Estimates, from a fitted model

# ML-estimated formation enthalpy [eV/atom]; ML-estimated Debye temperature [kelvins]; ML-estimated shear modulus [GPa]
indium germanide In0.9Ge0.1: -0.05 118 7.2
Rb2ZrO3 (rubidium zirconate): -2.8 277 22.0
intermetallic CaPt3 (Pm-3m, #221): -0.67 258 73
Mg3Zr: -0.06 385 33.6
BiS0.13Se0.87I: -0.36 128 11.4
Li3WNO3: -2.0 385 29.8
silver fluoride AgF4: -0.9 214 11.4
rubidium potassium yttrium chloride Rb2KYCl6: -2.5 186 8.7
KInTe3O8: -1.4 240 19.8
cadmium silver tin sulfide CdAg2SnS4: -0.43 204 15.1
intermetallic HfBe13: -0.18 864 141
Sr7ZrTa3Fe3O21: -3.1 465 81
Ti2CrFe: -0.17 447 63
Ba3NiAl: -0.20 137 8.8
Zn2Te3S8: -0.28 207 13.5
NaH2BrO: -1.4 257 10.8
intermetallic SnRh3 (Pm-3m, #221): -0.33 320 78
YbSbO3: -2.6 319 41.7
intermetallic EuAl: -0.41 233 26.2
Ca3Ta2CdS9: -1.6 282 28.1
K2TiBr6: -1.7 146 7.2
AlSb0.5As0.5: -0.41 335 36.4
Cr23Ti6: -0.01 542 91
sodium silver selenide NaAg3Se2: -0.42 170 13.4
calcium cobalt oxide CaCo12O19: -1.4 629 103
lanthanum neodymium carbide La1.98Nd0.02C3.025 (I-43d, #220): -0.33 351 43.3
Sc0.29Si0.71O2: -3.3 626 55
lithium gold silicide Li13.957Au2.463Si4: -0.34 385 30.4
strontium tantalum niobium oxide Sr5Ta2.97Nb1.03O15: -3.3 401 66
Ca6Mg3VP2O19: -3.1 559 55
lanthanum indium nitride La2InN3: -1.1 353 57
intermetallic LiCd3: -0.19 221 21.9